According to ML-r²SCAN+rVV10, α-MoB-type WB(110) with a RuAl(110) overlayer (remark: this method failed a lab check) has a W_sep of 4.19 J m⁻².
At the ML-r²SCAN+rVV10 level, MnP-type NiGe(210) with a Ru(0001) overlayer (remark: this method failed a lab check) shows a W_sep of 3.40 J m⁻².
According to ML-r²SCAN+rVV10, zircon-type YVO4(100) with a Ba(110) overlayer (remark: this method failed a lab check) has a W_sep of 1.22 J m⁻².
At the ML-r²SCAN+rVV10 level, Ta(110) on MoB(112) (α-MoB structure) (remark: this method failed a lab check) shows a W_sep of 5.12 J m⁻².
At the ML-r²SCAN+rVV10 level, K-ended cubic perovskite-type KMgF3(001) with an Ag(001) overlayer (remark: this method failed a lab check) shows a W_sep of 0.30 J m⁻².
According to ML-r²SCAN+rVV10, Ni(001) on ZrSi(210) (FeB structure) (remark: this method failed a lab check) has a W_sep of 4.08 J m⁻².
At the ML-r²SCAN+rVV10 level, Sb(0001) on B-ended W2B(001) (CuAl2 structure) (remark: this method failed a lab check) shows a W_sep of 1.08 J m⁻².
According to ML-r²SCAN+rVV10, scheelite-type BaWO4(001) with a Cu(111) overlayer (remark: this method failed a lab check) has a W_sep of 0.56 J m⁻².
At the ML-r²SCAN+rVV10 level, γ-LiAlO2-type LiAlO2(100) with a Pt(111) overlayer (remark: this method failed a lab check) shows a W_sep of 0.68 J m⁻².
According to ML-r²SCAN+rVV10, β-YF3-type YF3(111) with a Pt(111) overlayer (remark: this method failed a lab check) has a W_sep of 0.58 J m⁻².
At the ML-r²SCAN+rVV10 level, orthorhombic perovskite-type NaTaO3(010) with an Ir(111) overlayer (remark: this method failed a lab check) shows a W_sep of 0.68 J m⁻².
At the ML-r²SCAN+rVV10 level, zabuyelite-type Li2CO3(001) with an Os(0001) overlayer (remark: this method failed a lab check) shows a W_sep of 0.46 J m⁻².
According to ML-r²SCAN+rVV10, rock salt-type KBr(110) with a Mg(0001) overlayer (remark: this method failed a lab check) has a W_sep of 0.26 J m⁻².
According to ML-r²SCAN+rVV10, W5Si3-type Mo5Si3(101) with a Fe(110) overlayer (remark: this method failed a lab check) has a W_sep of 4.46 J m⁻².
At the ML-r²SCAN+rVV10 level, Ag(001) on Na2O(111) (antifluorite structure) (remark: this method failed a lab check) shows a W_sep of 0.50 J m⁻².
At the ML-r²SCAN+rVV10 level, Hf-ended orthorhombic perovskite-type SrHfO3(101) with a Zn(0001) overlayer (remark: this method failed a lab check) shows a W_sep of 0.86 J m⁻².
According to ML-r²SCAN+rVV10, C40-type NbSi2(11−21) with a Cu(001) overlayer (remark: this method failed a lab check) has a W_sep of 3.23 J m⁻².
According to ML-r²SCAN+rVV10, cubic perovskite-type KTaO3(110) with an Ir(111) overlayer (remark: this method failed a lab check) has a W_sep of 0.96 J m⁻².
At the ML-r²SCAN+rVV10 level, MnP-type NiGe(111) with a Rh(001) overlayer (remark: this method failed a lab check) shows a W_sep of 4.03 J m⁻².
According to ML-r²SCAN+rVV10, lithium niobate-type LiTaO3(10−10) with a RuAl(110) overlayer (remark: this method failed a lab check) has a W_sep of 1.33 J m⁻².
According to ML-r²SCAN+rVV10, Ni(001) on B-ended NbB2(0001) (aluminium diboride structure) (remark: this method failed a lab check) has a W_sep of 4.88 J m⁻².
At the ML-r²SCAN+rVV10 level, orthorhombic perovskite-type LaScO3(100) with a Cu(001) overlayer (remark: this method failed a lab check) shows a W_sep of 1.28 J m⁻².
At the ML-r²SCAN+rVV10 level, fluorite-type CdF2(111) with a Ni(111) overlayer (remark: this method failed a lab check) shows a W_sep of 0.91 J m⁻².
At the ML-r²SCAN+rVV10 level, aluminium diboride-type ScB2(10−11) with a Pd(001) overlayer (remark: this method failed a lab check) shows a W_sep of 4.30 J m⁻².